Machine-learning estimates for materials that may not exist:

## BiFeO3 (R3c), neutral Fe vacancy, Fe-rich
ML-r2SCAN+U results
E_form: 6.45 eV

## PdAu3H (#166), V_Pd[0] center, Pd-rich
ML-DFT-r2SCAN results
E_form: 0.81 eV

## SrHo2PdO5 (#127), V_Ho[0] center, Ho-rich
ML-DFT-r2SCAN results
E_form: 11.55 eV

## Ca3P2S8 (P-3m1), neutral S vacancy, S-rich
ML-r2SCAN+rVV10 results
E_form: 1.15 eV